{"compound": "orthorhombic Mn2 O4 P1 S1", "space_group": "Pna21, no. 33", "method": "ML-r2SCAN+U and HSE06", "optical dielectric constant": 3.37}